Source of all values: a machine-learned model estimating the named method's output, not calculations or measurements. Some random noise has been added.

The ML-r2SCAN meta-GGA prediction for the interfacial segregation energy (energy at the preferred interface site, taking the semiconductor interior as zero) of C on the Si sublattice at the buried interface of tantalum nitride (rock salt)-covered silicon(111) (remark: an idealized interface) is -1.26 eV.
The value we adopt for the ML-r2SCAN+rVV10 relaxed work of adhesion of an interface holding H at 0.35 monolayer coverage between gold(111) and magnesium tungstate (010) (remark: this method failed a lab check: a work of adhesion's change between two substrates) is 0.4 J/m2.
For the segregation energy (dopant energy at the best interface site minus that inside the semiconductor) for interstitial Mn at the interface of a-Ta₀.₈B₀.₂O₂.₃ on Si₃Ge(001) (remark: an idealized interface; a learned potential made the glass), the ML-r2SCAN meta-GGA value is -0.4 eV.
Q: What is the ML-HSE06 hybrid DFT binding energy (positive if they attract) (between neutral defects) for Ru on Si's site next to Se on Ge's site in zinc-blende SiGe (F-43m, an ordered alloy)? A: about 1.9 eV.
The segregation energy obtained with ML-r2SCAN meta-GGA for substitutional Al where lead meets germanium(001) (remark: an idealized interface) is about 0.2 eV.
When polar orthorhombic hafnia-type zirconia(100) coated with nickel(111), with 7.8e14 atoms/cm² of S at the boundary (remark: not checked against measurements) is treated with ML-r2SCAN meta-GGA, the relaxed work of separation (impurity left on the energetically preferred surface) is 0.0 J/m2.
The interfacial segregation energy that ML-r2SCAN meta-GGA assigns to the Au interstitial at the junction of calcium monosilicide and silicon(110) (remark: an idealized interface) is -2.0 eV.
For a F atom occupying an O lattice site adjacent to the Au interstitial in wurtzite ZnO (P6₃mc), the ML-HSE06 hybrid DFT pairing energy (neutral defects, energy released on pairing) is 0.9 eV.
With ML-HSE06 hybrid DFT, the binding energy (neutral pair from neutral constituents, positive if bound) for interstitial Li paired with interstitial Ru in cubic zinc telluride is 1.0 eV.
In this work, the relaxed film-substrate work of separation for the tin(100)/4H-type silicon carbide (112̄0) boundary decorated with S at a dose of 1.0e15 cm^-2 (remark: not checked against measurements) at the ML-r2SCAN meta-GGA level is 0.3 J/m2.
For an interface holding O at 0.95 monolayer coverage between tantalum(110) and aluminum nitride (112̄0) (remark: not checked against measurements), the impurity-modified work of separation at the ML-r2SCAN meta-GGA level of theory is about 1.42 J/m2.
The table lists the ML-HSE06 hybrid DFT binding energy E$_b$ (neutral defects, positive if bound) for interstitial Fe next to interstitial Ta in diamond-cubic Ge (Fd-3m) as about 1.9 eV.
The predicted work of separation after relaxation for Al₃Sc(111) on C54-type titanium disilicide (111) with a sheet density of 1.0e15 H atoms per cm² between them (remark: this method has passed no lab check, and failed one on pairs that react), using ML-r2SCAN+rVV10, is about 1.0 J/m2.
This section concerns a magnesium–carbon defect pair (Mg_Ge–Cᵢ) in zinc-blende Si₀.₅Ge₀.₅ (an ordered alloy), whose binding energy of the complex (positive if bound) for neutral pair from neutral constituents in ML-HSE06 hybrid DFT is about 2.75 eV.
Modelling bixbyite-type indium oxide (110) coated with AgMg(110), with a sheet density of 1.3e15 Cl atoms per cm² at the boundary (remark: this method failed a lab check: a work of adhesion's change between two substrates) with ML-r2SCAN+rVV10, one finds that the relaxed work of separation (cost per unit area of detaching the film, with the impurity on the more favourable face) is 0.5 J/m2.
The ML-r2SCAN+rVV10 work of separation (relaxed separated slabs minus the joined interface, per unit area, with the impurity on its preferred side) for nickel(111) deposited over 11.3 atoms of F per square nanometre on zirconium nitride (110) (remark: this method has passed no lab check, and failed one on pairs that react) is about 0.8 J/m2.
With exchange and correlation described by ML-r2SCAN meta-GGA, the segregation energy (dopant energy at the best interface site minus that inside the semiconductor) for the As-on-Ge substitution at the boundary between germanium(111) and a film of scandium (remark: an idealized interface) is -1.56 eV.
